* monoclinic Sb8O8BrCl3F4 (Pm): ML-r²SCAN+rVV10 shifted to the HSE06 gap 589 nm birefringence 0.16
* tetragonal ScGaSrO4 (P4/nbm): ML-r²SCAN shifted to the HSE06 gap 589 nm birefringence 0.03
* CsTaN2 (C2/c): ML-r²SCAN shifted to the HSE06 gap 589 nm birefringence 0.14
* La2Fe6N3Cl6F9 (C2): ML-r²SCAN shifted to the HSE06 gap 589 nm birefringence 0.3
* Cs2TlBr3 (P-3m1): ML-r²SCAN+rVV10 shifted to the HSE06 gap 589 nm birefringence 0.010
* Ba2GdSbO6 (P21/c): ML-r²SCAN shifted to the HSE06 gap 589 nm birefringence 0.007
* Ba3P3O10Cl (P212121): ML-r²SCAN shifted to the HSE06 gap 589 nm birefringence 0.011
* monoclinic BiSr3As (P2_1/c): ML-r²SCAN shifted to the HSE06 gap+SOC 589 nm birefringence 0.3
* rhombohedral Co3Ba3Te2O12 (R-3): ML-r²SCAN+U 589 nm birefringence 0.04
* triclinic C13H9BCl3P (P-1): ML-r²SCAN+rVV10 shifted to the HSE06 gap 589 nm birefringence 0.3
* hexagonal MgNa6O4 (P6_3mc): ML-r²SCAN shifted to the HSE06 gap 589 nm birefringence 0.009
* triclinic C5H9N9O2S (P-1): ML-r²SCAN+rVV10 shifted to the HSE06 gap 589 nm birefringence 0.5
* hexagonal NaRb2N (P6_3/mmc): ML-r²SCAN+rVV10 shifted to the HSE06 gap 589 nm birefringence 0.3
* orthorhombic Ni3SrO4 (Ama2): ML-r²SCAN+U shifted to the HSE06 gap 589 nm birefringence 0.18
* triclinic Ga31HoO48 (P1): ML-r²SCAN shifted to the HSE06 gap 589 nm birefringence 0.012
* rhombohedral SnAl2CoO6 (R3): ML-r²SCAN+U shifted to the HSE06 gap 589 nm birefringence 0.03
* tetragonal VCaSrO4 (I4mm): ML-r²SCAN+U shifted to the HSE06 gap 589 nm birefringence 0.12
* monoclinic AlBH16O20 (P2_1): ML-r²SCAN+rVV10 shifted to the HSE06 gap 589 nm birefringence 0.06
* triclinic Mn4Ge4O13 (P1): ML-r²SCAN+U shifted to the HSE06 gap 589 nm birefringence 0.4
* SnRh2F12 (Pba2): ML-r²SCAN+rVV10 shifted to the HSE06 gap 589 nm birefringence 0.3
* monoclinic PdCs2F4 (C2/m): ML-r²SCAN shifted to the HSE06 gap 589 nm birefringence 0.07
* monoclinic TaGaAgLaO6 (C2/c): ML-r²SCAN shifted to the HSE06 gap 589 nm birefringence 0.04
* tetragonal V2BiCeO8 (I-4m2): ML-r²SCAN shifted to the HSE06 gap 589 nm birefringence 0.15
* monoclinic P8H10N2O3 (Cc): ML-r²SCAN+rVV10 shifted to the HSE06 gap 589 nm birefringence 0.09